Surrogate-model predictions

Pt3Sn(111)/CaTiO3(001) (orthorhombic perovskite structure) by ML-predicted r2SCAN+rVV10 (remark: this method failed a lab check: a work of adhesion's change between two substrates) => interfacial work of separation 0.95 J/m²
ZrSiS(001)/ThOS(001) junction by ML-predicted r2SCAN+rVV10 (remark: this method failed a lab check: work of separation) => interfacial work of separation 0.32 J/m²